These calculated values have been blurred a little, so none is exact

compound	system	functional	remark	result
monoclinic HfO2	interstitial N	approximate HSE06	N_i can rearrange into a lower defect	transition level above valence band (+1/0) 2.93 eV
monoclinic Ga2O3	Ca on Ga's site next to N on O's site	approximate HSE06	Ca_Ga–N_O(+1) has rearranged away from the named sites; the host may rearrange around Ca_Ga–N_O(+1)	position of the +1/-1 level above the VBM 2.19 eV
alpha-Al2O3	nearest-neighbour configuration of substitutional Hf on the Al site and one La atom in place of a host Al atom	approximate HSE06	some electrons of Hf_Al–La_Al(-2) may be the host's own; the host may rearrange around Hf_Al–La_Al(-2)	-1/-2 level, VBM-referenced 7.81 eV
wurtzite AlN	Be substituting for Al next to Y at a site normally held by Al	approximate HSE06	the host may rearrange around Be_Al–Y_Al(+1)	transition level above valence band (+1/0) 0.78 eV